Estimated by a model fitted to DFT

compound & method & remark & ideal work of separation (W$_{sep}$) [J m⁻²] \\
\hline
Pm$\bar{3}$m LaSn$_3$(110)/P2$_1$/m MoTe$_2$(001) & surrogate r2SCAN+rVV10 & - & 0.74 \\
P6$_3$/mmc C(0001)/Fm$\bar{3}$m NbN(100) & surrogate r2SCAN+rVV10 & - & 0.6 \\
Pnma SrZrO$_3$(101)/F$\bar{4}$3m ZnSe(100) & surrogate r2SCAN+rVV10 & - & 1.16 \\
P$\bar{3}$m1 Co$_2$AlSi$_2$(0001)/Fm$\bar{3}$m Li$_3$Sb(100) & surrogate r2SCAN+rVV10 & this method failed a lab check: work of separation & 1.44 \\
R-3m Bi3Se4(0001) on R-3m PdCoO2(0001) & surrogate r2SCAN+rVV10 & - & 2.62 \\
P6$_3$/mmc Ta$_2$AlC(0001)/P6$_3$/mmc Ti$_2$AlN(0001) & surrogate r2SCAN+rVV10 & - & 6.21 \\
P6/mmm NbB2(0001) on Im-3m Ta(111) & surrogate r2SCAN+rVV10 & - & 4.98 \\
Pnma TiB(001)/I$\bar{4}$2d AgAlTe$_2$(110) & surrogate r2SCAN+rVV10 & this method failed a lab check: work of separation & 2.22 \\